Surrogate-model predictions for known or invented materials.

Q: What does an ML model of a learned potential give for a-Y$_{2}$O$_{3}$-Al$_{2}$O$_{3}$-SiO$_{2}$ (molar ratio 47.3:31.2:21.4)?
A: The mass per unit volume is 4.17 g cm⁻³.

Task: estimate the ML model of a learned potential result for amorphous Si92Sc8 oxynitride with 40% N.
Answer: mass per unit volume 2.70 g cm⁻³

Task: estimate the ML-r2SCAN+D3 result for a-Te$_{36}$S$_{35}$Sb$_{15}$Ge$_{8}$Se$_{6}$ (remark: a learned potential made the glass).
Answer: formation energy E$_{f}$ -0.08 eV/atom

Q: What does ML-DFT-r2SCAN give for a-La$_{2}$O$_{3}$-SiO$_{2}$-Ta$_{2}$O$_{5}$ (molar ratio 29.8:58.2:12.1) (remark: a learned potential made the glass)?
A: The predicted electronic band gap taking tail states into account is 4.29 eV.

Q: What does ML-DFT-HSE06 give for lanthanum at the barium position in Ba$_{2}$GaAlSe$_{5}$ (No. 36) (remark: further charges may be stable)?
A: The E(+/0) - E$_{VBM}$ is 2.12 eV.

Q: What does ML-r2SCAN+rVV10 give for Pd(001)/Al-ended AlB$_{2}$(0001) (remark: this method failed a lab check)?
A: The W$_{sep}$ is 4.50 J m⁻².

Task: estimate the ML-DFT-r2SCAN result for YbMn$_{3}$(BO$_{3}$)$_{4}$ (No. 2) (300 K).
Answer: lattice thermal conductivity κ$_{l}$ in the absence of isotopic disorder 5.0 W/m-K

Task: estimate the ML-r2SCAN+rVV10 result for 1T-TaS$_{2}$/1L-ZrNCl.
Answer: work of adhesion W$_{adh}$ for rigid separation 0.24 J m⁻²

Q: What does ML-DFT-r2SCAN give for Sr$_{4}$Zn$_{4}$BrN$_{4}$F$_{3}$ (No. 8) (300 K)?
A: The lattice thermal conductivity κ$_{l}$ in the absence of isotopic disorder is 2.20 W/m-K.

Task: estimate the ML-DFT-HSE06 result for a-Al$_{2}$O$_{3}$-SiO$_{2}$-Sc$_{2}$O$_{3}$ (molar ratio 31.4:54:14.6) (remark: a learned potential made the glass).
Answer: predicted electronic band gap taking tail states into account 5.57 eV

Task: estimate the ML-DFT-r2SCAN result for SnN$_{2}$S$_{2}$ (No. 12) (remark: without LO-TO splitting).
Answer: highest phonon wavenumber at q = 0 (without LO–TO splitting) 2305 cm-1

Task: estimate the ML-DFT-r2SCAN result for MgZn4Se5 (Cmc21).
Answer: hole mass 0.96 m₀

Task: estimate the ML-DFT-r2SCAN result for the (0001) surface of CuGeSbO4 (R-3).
Answer: surface energy γ 0.04 J m⁻²

Task: estimate the ML-DFT-r2SCAN result for Ta in Ni at 400 K.
Answer: grain-boundary segregation free energy ΔG$_{seg}$ -0.52 eV

Task: estimate the ML-DFT-r2SCAN result for Zn$_{16}$VW$_{7}$O$_{32}$ (No. 5).
Answer: K$_{0}$ 86 GPa

Q: What does ML-r2SCAN with hybrid band edges give for the GaN–amorphous Zn$_{0.5}$Fe$_{0.5}$O$_{1.71}$Ta$_{0.19}$ interface (remark: a learned potential made the glass; this method failed a lab check)?
A: The band offset CBM(Zn$_{0.5}$Fe$_{0.5}$O$_{1.71}$Ta$_{0.19}$) − CBM(GaN) is 1.04 eV.

Q: What does ML-r2SCAN+rVV10 give for the (10-12) surface of CdS (P6222)?
A: The ionization potential (IP) is 6.03 eV.

Q: What does ML-DFT-r2SCAN give for Li$_{3}$BiSe$_{4}$ (No. 2)?
A: The r2SCAN electronic dielectric constant is 8.0.

Task: estimate the ML-RPBE result for the (001) surface of AuBi2Br (P4mm).
Answer: CH$_{3}$ adsorption energy (RPBE) 1.38 eV

Task: estimate the ML-r2SCAN+rVV10 result for a-Ni$_{38}$B$_{34}$H$_{28}$ (ρ = 2.447 g/cm³) (remark: a learned potential made the glass).
Answer: Young's modulus (Y) 228 GPa

Q: What does ML-DFT-r2SCAN give for a (11-20)-oriented surface of LaCo$_{3}$Ni$_{2}$ (No. 191)?
A: The surface energy γ is 1.68 J m⁻².

Q: What does ML-DFT-r2SCAN give for the (210) surface of ZrPtZn2 (F-43m)?
A: The S adsorption energy (r2SCAN) is -2.60 eV.

Task: estimate the ML-r2SCAN+rVV10 with HSE06 band edges result for monolayer PtSe2 on Cr(100) (remark: this method failed a lab check).
Answer: n-type Schottky barrier height 1.59 eV

Q: What does ML-DFT-r2SCAN give for a (010)-oriented surface of Ti$_{5}$F$_{4}$ (No. 62)?
A: The surface energy γ is 0.60 J m⁻².

Task: estimate the ML model of a dielectric-dependent hybrid + spin-orbit coupling result for β-AlIn0.5Ga0.5O3/β-Al0.75In0.5Ga0.75O3 on β-Al0.75In0.25GaO3(010) (remark: this method failed a lab check).
Answer: band offset VBM(β-AlIn$_{0.5}$Ga$_{0.5}$O$_{3}$) − VBM(β-Al$_{0.75}$In$_{0.5}$Ga$_{0.75}$O$_{3}$) -0.09 eV

Task: estimate the ML-r2SCAN+rVV10 with HSE06 band edges result for NbSe$_{2}$/1L-HfS$_{2}$ (remark: this method failed a lab check).
Answer: n-type Schottky barrier height 0.83 eV

Task: estimate the ML-r2SCAN+rVV10 result for a-Ge$_{94}$As$_{6}$ (remark: a learned potential made the glass).
Answer: Young's modulus (Y) 75 GPa

Q: What does ML-DFT-r2SCAN give for the (Be_Co + Co_Be) defect complex in CoBe (No. 62) (charge: 0)?
A: The site-exchange energy for two neighboring atoms is 0.67 eV.

Task: estimate the ML-DFT-r2SCAN result for BaZn(CO$_{3}$)$_{2}$ (No. 148).
Answer: K$_{0}$ 83 GPa

Task: estimate the ML-r2SCAN+rVV10 result for Dy3CuSiSe7 (P63) (remark: without LO-TO splitting).
Answer: highest phonon wavenumber at q = 0 (without LO–TO splitting) 442 cm-1

Task: estimate the ML-DFT-r2SCAN result for TaNbBi2PbO9 (P-1).
Answer: ΔE$_{f}$ -2.19 eV/atom

Task: estimate the ML-r2SCAN+rVV10 result for La(111) on LiCl(110) (rock salt structure) (remark: this method failed a lab check).
Answer: W$_{sep}$ 0.64 J m⁻²